Neural-network predictions (not simulated directly)

[ML-HSE06] C11H16O2S5(100) (space group P21), from the bulk band edges: ionization potential = 5.40 eV
[ML-r²SCAN+rVV10 with HSE06 band edges] germanium diselenide (GeSe2) (space group Fdd2), bromine at the selenium position (Br_Se) (remark: further charges may be stable): (0/-) CTL above the VBM = 1.53 eV
[ML-r²SCAN] EuKFr2F6 (space group Fm-3m): conduction-band effective mass = 28 m₀
[ML-HSE06+D3] Al8H21C4Br3N3 (space group Cmc21): estimated energy gap = 2.92 eV
[ML-r²SCAN+U] Co4CuO5 (space group Ama2): estimated energy gap = 0.78 eV
[ML-r²SCAN] Sr2ZnGe3 (space group Fmmm), Zn and Ge on each other's sites, charge: 0: total energy change on exchanging the positions of two nearby atoms = 0.26 eV
[ML-r²SCAN+rVV10 with HSE06 band edges] GaYBa2Te5 (space group Cmc21), magnesium at the gallium position (Mg_Ga) (remark: further charges may be stable): (+/0) CTL above the VBM = 0.05 eV
[ML-r²SCAN] Ga4Sc2O9 (space group Cmcm), at 300 K: isotope-pure lattice thermal conductivity (LTC) = 7.0 W m⁻¹ K⁻¹
[ML-r²SCAN] cesium hexafluorozirconate (Cs2ZrF6) (space group P-3m1) (remark: without LO-TO splitting): highest Γ-point phonon frequency = 571 1/cm
[ML-r²SCAN] Mg in Mo at 700 K: free energy of grain boundary segregation = -0.50 eV
[ML-r²SCAN+rVV10 with HSE06 band edges] palmierite-type Sr3V2O8(0001) on top of rhombohedral KNdTe2(10-14) (remark: 4f levels left out): band offset VBM(Sr3V2O8) − VBM(KNdTe2) = -3.16 eV
[ML-r²SCAN+rVV10] NiAl(110) on top of Al2O3(11−20) (corundum type) (remark: this method failed a lab check): ideal work of separation = 1.27 J/m2